# Estimates from a network trained on simulations for possibly hypothetical materials

ML-r2SCAN+rVV10 gives RbNa3Ce4Np2O12 in C2/m a hole mass of 27 m_e. ML-GGA-PBEsol predicts that Ge1 N2 Zr3 in No. 194 has a shear modulus of 108 GPa.